Learned estimates of DFT results for known or invented materials (not simulated directly):

According to ML-r2SCAN+rVV10 with HSE06 band edges, beryllium selenide (110) [F-43m] contacted by Cu<sub>3</sub>Al(100) [Pmmn] (remark: this method failed a lab check) has an electron injection barrier of 1.53 eV.

According to ML-r2SCAN+rVV10, Pd2TiTe6 in P-31m has a ΔE<sub>f</sub> of -0.45 eV atom⁻¹.